Crystal & Space group & Case & Functional & Remark & Result \\
\hline
Sc3AsSe & P21/m & (100) surface & ML-r2SCAN+rVV10 & - & surface energy 1.07 J/m2 \\
TiZrN2 & R-3m & (10-11) surface & an ML model of the study of adsorption in HSE06+D4 (starting from r2SCAN's structures) & - & adsorption energy of H by HSE06+D4 -1.08 eV \\
glassy silicon scandium oxide (Si₀.₆₆Sc₀.₃₄O₁.₈₃) & - & - & ML-r²SCAN & a learned potential made the glass & formation energy -3.14 eV/atom \\
cesium antimonide Cs₃Sb & #225 & Ca incorporated on the Cs sublattice & ML-DD-RSH-CAM & further charges may be stable & transition level above valence band (+1/0) 1.75 eV \\
copper palladium sulfide CuPd₇S₈ & #81 & Cuᵢ migration, path: the easiest & ML-r2SCAN on a learned potential's paths & - & migration barrier 0.35 eV \\
Sb(0001) on a MgO(110) (rock salt structure) substrate & - & - & ML-r2SCAN+rVV10 with HSE06 band edges & - & electron barrier 3.89 eV \\
Ca₃Fe₂MoO₁₁Sb & #8 & - & ML-HSE & - & estimated band gap 1.26 eV \\
Ra3CuPdO6 & R-3c & - & ML-HSE & - & electronic permittivity 4.76 \\
Hf₃Ta in contact with a-Al₂O₃ & - & - & ML-r²SCAN & a learned potential made the glass; this method failed a lab check & effective work function 3.66 eV \\
K2RuO3 & C2/c & (111) surface & ML-r²SCAN & - & surface energy 0.48 J/m2 \\
C₂HgS₂Ta₃ & #166 & - & ML-vdW-DF-cx & - & estimated band gap 0.00 eV \\
HfGe₂ on a H-terminated diamond(001) substrate & - & - & ML-r²SCAN & - & interface energy 1.38 J/m² \\